Estimates for ideal, clean interfaces

Pnma MoGe2(001) on P-3m1 SiTe2(10-10) by surrogate r2SCAN+rVV10 => work of separation 1.92 J/m²
I4/mcm Mo2B(001) on Cmcm La3TaO7(001) by surrogate r2SCAN+rVV10 (remark: this method failed a lab check: work of separation) => work of separation 1.74 J/m²
Pm-3m YbPd(110) on P4/mmm CoPt(101) by surrogate r2SCAN+rVV10 => work of separation 2.84 J/m²
film of CaGa2As2 (11-20) on Ca4Bi2O (001) by surrogate r2SCAN+rVV10 => work of separation 0.6 J/m²
film of LaVO4 (010) on CaMg2N2 (10-11) by surrogate r2SCAN+rVV10 => work of separation 1.03 J/m²
film of TiSi2 (010) (Cmcm) on Hf (10-10) by surrogate r2SCAN+rVV10 => work of separation 4.41 J/m²
film of NdGa2 (10-11) on BaZnO2 (0001) by surrogate r2SCAN+rVV10 (remark: this method failed a lab check: work of separation) => work of separation 1.7 J/m²
P6/mmm SrPd5(0001) on C2 Ni5Ge3(100) by surrogate r2SCAN+rVV10 => work of separation 3.4 J/m²
film of FePt (100) on Rb2Se (110) by surrogate r2SCAN+rVV10 (remark: this method failed a lab check: work of separation) => work of separation 0.99 J/m²
film of Tm (10-10) on NbIr3 (100) by surrogate r2SCAN+rVV10 => work of separation 4.96 J/m²
Pm-3n V3Si(100) on P63/mcm Ta5N6(10-10) by surrogate r2SCAN+rVV10 => work of separation 4.68 J/m²
Sr (001)/S-terminated Ti2SC (0001) by surrogate r2SCAN+rVV10 (remark: this method has passed no lab check, and failed one on pairs that react) => work of separation 2.29 J/m²
film of Al (100) on Ca2SnO4 (010) by surrogate r2SCAN+rVV10 (remark: this method failed a lab check: work of separation) => work of separation 2.24 J/m²
film of TaTe2 (20-1) on InSb (110) by surrogate r2SCAN+rVV10 (remark: this method failed a lab check: work of separation) => work of separation 0.29 J/m²
film of Os (10-10) on MnPt (001) by surrogate r2SCAN+rVV10 => work of separation 5.11 J/m²
film of tetragonal GeO2 (101) on InOF (100) by surrogate r2SCAN+rVV10 => work of separation 1.64 J/m²
P4/mmm BaNb7O9(001) on I4/mcm Mo5Si3(100) by surrogate r2SCAN+rVV10 => work of separation 2.14 J/m²
film of Pb (100) on Ti3Ge (110) by surrogate r2SCAN+rVV10 => work of separation 1.81 J/m²
film of Ir (111) on WC (10-11) by surrogate r2SCAN+rVV10 => work of separation 5.14 J/m²
film of YB6 (110) on GaAs (110) by surrogate r2SCAN+rVV10 (remark: this method failed a lab check: work of separation) => work of separation 1.6 J/m²
film of bcc W (110) on Ni3Sn4 (100) by surrogate r2SCAN+rVV10 => work of separation 3.54 J/m²
film of ScNi2 (100) on In (001) by surrogate r2SCAN+rVV10 => work of separation 2.7 J/m²
film of Ag3Sn (001) on ScVO4 (110) by surrogate r2SCAN+rVV10 (remark: this method failed a lab check: work of separation) => work of separation 0.47 J/m²
film of Cr2AlC (0001) on trigonal La2O3 (0001) by surrogate r2SCAN+rVV10 (remark: this method failed a lab check: work of separation) => work of separation 1.66 J/m²